crystal & symmetry & theory & result \\
\hline
rubidium perrhenate (RbReO$_4$) & P$\bar{1}$ & ML-r2SCANh & ε$_∞$ 2.45 \\
CsTi(C$_2$O$_4$)$_2$·5H$_2$O & P2$_1$/m & ML-r2SCAN+U and HSE06 & ε$_∞$ 2.48 \\
Al$_2$MoN$_4$ & R$\bar{3}$ & ML-r²SCAN & clamped-ion permittivity ε$_∞$ computed with the r2SCAN functional 5.55 \\
Ca3Tc3PSe4Br4 & P-1 & ML-r²SCAN & clamped-ion permittivity ε$_∞$ computed with the r2SCAN functional 6.87 \\
LiSr$_3$OsO$_6$ & R$\bar{3}$c & ML-HSE & ε$_∞$ 4.03 \\
Ba$_2$Fe$_2$As$_4$O$_{11}$ & I4/mcm & ML-HSE06, on the structure from r2SCAN+U & ε$_∞$ 3.64 \\
Sr$_3$Te$_2$O & P$\bar{3}$m1 & ML-HSE & ε$_∞$ 4.97 \\
K$_5$Y$_4$Hf$_4$O$_{16}$F & P$\bar{1}$ & ML-r²SCAN & ε$_∞$ 3.42 \\